Surrogate-model predictions

Crystal; Symmetry; System; Theory; Remark; Result
monoclinic hafnia; No. 14; defect pair of B replacing Hf and an interstitial H atom; ML-estimated HSE06; shallow levels aren't counted; ε(−2/−3) − E_v 5.67 eV
4H-silicon carbide; -; defect pair of La replacing Si and an interstitial N atom; ML-HSE06; shallow levels aren't counted; acceptor ionization energy (0/−1) 1.95 eV
α-aluminum oxide; -; defect pair of Fe replacing Al and Li replacing Al; surrogate HSE06; shallow levels aren't counted; ε(+3/+2) − E_v 0.08 eV
wurtzite GaN; P63mc; Mn on Ga's site next to Mn on Ga's site; ML-estimated HSE06; shallow levels aren't counted; acceptor ionization energy (0/−1) 1.69 eV
m-zirconium dioxide; -; defect pair of In replacing Zr and Zn replacing Zr; surrogate HSE06; shallow levels aren't counted; ε(−1/−3) − E_v 1.62 eV